Rh2Si3Se3 (space group R-3), (10-11) surface
functional: an ML model of the study of adsorption in HSE06 (starting from r²SCAN+rVV10's structures)
adsorption energy of O by HSE06: -0.2 eV

KScTe2 (space group R-3m), (10-14) surface
functional: an ML model of the study of adsorption in HSE06+D4 (starting from r²SCAN's structures)
adsorption energy of O by HSE06+D4: 0.8 eV

Rh2MgSb (space group #139), (103) surface plane
functional: an ML model of the study of adsorption in HSE06 (starting from r²SCAN's structures)
adsorption energy of N by HSE06: 0.9 eV

ErZrSbO6 (space group #149), (2-1-11) surface plane
functional: an ML model of the study of adsorption in HSE06 (starting from r²SCAN's structures)
adsorption energy of H by HSE06: -0.9 eV